1. LiAlSi(100) (F-43m)/LaAlO<sub>3</sub>(110) (Pm-3m) heterostructure: ML-r2SCAN+rVV10 with HSE06 band edges valence band offset (LiAlSi relative to LaAlO<sub>3</sub>) 4.15 eV